ML-r2SCAN+rVV10 predicts that Na$_3$Bi$_3$ZrSe$_8$ in R$\bar{3}$m has a shear modulus of 24.3 GPa.